Estimates for ideal, clean interfaces

| compound | functional | remark | work of separation [J/m²] |
|---|---|---|---|
| cubic Co2MnSi(110) on an α-Al(111) substrate | surrogate r²SCAN+rVV10 | - | 3.4 |
| In(101)–V2C(111) interface | surrogate r²SCAN+rVV10 | this method has passed no lab check, and failed one on pairs that react | 2.46 |
| Im-3m Nb(100) on 4H SiC(10-10) | surrogate r²SCAN+rVV10 | this method failed a lab check: work of separation | 3.64 |
| cubic YZn(100) on a B2 YbIn(100) substrate | surrogate r²SCAN+rVV10 | - | 2.48 |
| In(101)–PbWO4(101) interface | surrogate r²SCAN+rVV10 | this method failed a lab check: a work of adhesion's change between two substrates | 0.45 |
| rhombohedral CuInO2(11-20) on a calcium ferrite-type SrIn2O4(001) substrate | surrogate r²SCAN+rVV10 | - | 1.24 |
| cubic Nb3Pt(111) on an orthorhombic InSbS3(001) substrate | surrogate r²SCAN+rVV10 | this method failed a lab check: work of separation | 3.21 |
| Fd-3m LuIr2(111) on R-3m GaGeTe(0001) | surrogate r²SCAN+rVV10 | this method failed a lab check: work of separation | 1.33 |
| cubic LaCd(100) on an orthorhombic Cs2S3(010) substrate | surrogate r²SCAN+rVV10 | this method failed a lab check: work of separation | 2.37 |
| orthorhombic V2C(010) on a cubic Ge(110) substrate | surrogate r²SCAN+rVV10 | this method failed a lab check: work of separation | 3.33 |
| cubic ZrRh3(110) on a CsCl-type ErMg(110) substrate | surrogate r²SCAN+rVV10 | - | 4.41 |
| Pmc21 AlGaN2(100) [wurtzite (11-20)] on R-3m RbLuS2(0001) | surrogate r²SCAN+rVV10 | - | 0.33 |
| hexagonal Hf(10-10) on an α-V3S(101) substrate | surrogate r²SCAN+rVV10 | - | 3.91 |
| Ba(110)–MoSi2(101) interface | surrogate r²SCAN+rVV10 | this method has passed no lab check, and failed one on pairs that react | 2.05 |
| hexagonal SrPd5(11-21) on a cubic LaNi2(111) substrate | surrogate r²SCAN+rVV10 | - | 3.33 |
| face-centered cubic Pd(100) on a tetragonal NbAs(101) substrate | surrogate r²SCAN+rVV10 | - | 3.73 |
| B2 TmTl(111) on a D8m V5Si3(101) substrate | surrogate r²SCAN+rVV10 | - | 2.85 |
| rhombohedral Ga2O3(01-12) on a monoclinic BiVO4(010) substrate | surrogate r²SCAN+rVV10 | - | 1.81 |
| cubic GaAs(111)A on a rhombohedral Ba2PCl(0001) substrate | surrogate r²SCAN+rVV10 | - | 0.6 |
| Re(0001)–NaTaO3(001) interface | surrogate r²SCAN+rVV10 | this method failed a lab check: a work of adhesion's change between two substrates | 1.19 |
| Fm-3m Ag(111) on Imm2 Cu2GeTe3(101) | surrogate r²SCAN+rVV10 | - | 1.16 |
| monoclinic NbSb2(10-1) on a cubic Mo3Si(110) substrate | surrogate r²SCAN+rVV10 | - | 3.23 |
| Al3Sc(111)–C54-type TiSi2(010) interface | surrogate r²SCAN+rVV10 | this method has passed no lab check, and failed one on pairs that react | 2.68 |
| NaCl-type HoS(100) on a tetragonal LaCuOS(001) substrate | surrogate r²SCAN+rVV10 | this method failed a lab check: work of separation | 1.9 |
| cubic Y2Ti2O7(110) on a cubic VFeSb(110) substrate | surrogate r²SCAN+rVV10 | - | 1.32 |
| cubic Laves phase MgCu2(110) on a cubic YPt3(110) substrate | surrogate r²SCAN+rVV10 | - | 4.28 |
| Ga(010)–Pd-ended PdCoO2(0001) interface | surrogate r²SCAN+rVV10 | this method has passed no lab check, and failed one on pairs that react | 4.11 |
| hexagonal Ru(0001) on a monoclinic ZrTe3(001) substrate | surrogate r²SCAN+rVV10 | - | 1.88 |
| Pu2C3-type Y2C3(100) on a tetragonal ZnSnAs2(100) substrate | surrogate r²SCAN+rVV10 | this method failed a lab check: work of separation | 1.75 |
| C11b TaNi2(110) on a rutile-type IrO2(110) substrate | surrogate r²SCAN+rVV10 | - | 3.92 |
| Pnma Ni2Si(100) on Fm-3m PbTe(100) | surrogate r²SCAN+rVV10 | this method failed a lab check: work of separation | 1.66 |
| D88 Ti5Si3(0001) on a CsCl-type TiRe(111) substrate | surrogate r²SCAN+rVV10 | - | 5.81 |